{"compound": "In3Zr/Al2O3", "method": "ML-DFT-r2SCAN", "remark": "a learned potential made the glass", "unrelaxed W_sep [J/m^2]": 0.64}
{"compound": "Ca2 Mo1 O4", "space_group": "Pbca", "system": "(101) slab", "method": "ML-DFT-r2SCAN", "surface energy σ [J/m^2]": 1.13}
{"compound": "orthorhombic Bi2Al4O9 (100)/rhombohedral B6As (01-12) heterojunction", "method": "ML-r2SCAN+rVV10 with HSE06 band edges", "valence band lineup (Bi2Al4O9 measured from B6As) [eV]": -0.82}
{"compound": "Nb3 S4", "space_group": "P63/m", "system": "(10-10) slab", "method": "ML-DFT-r2SCAN", "H adsorption energy (r2SCAN) [eV]": -1.15}
{"compound": "Zr5Co", "space_group": "P31m", "method": "ML-DFT-r2SCAN", "E_f [eV atom⁻¹]": -0.02}
{"compound": "Ge3O(AsO3)F", "space_group": "I-4m2", "method": "ML-r2SCAN+rVV10", "hole effective mass mh* [mₑ]": 1.93}
{"compound": "ZnGeN2 (zinc germanium nitride)", "space_group": "Pna21", "system": "Vac_{N}", "method": "ML-DD-RSH-CAM", "remark": "further charges may be stable", "acceptor ionization energy (0/-1) [eV]": 3.58}
{"compound": "MgNbZn4B2", "space_group": "P-6", "system": "(21-31) surface", "method": "ML-DFT-r2SCAN", "surface energy σ [J/m^2]": 1.57}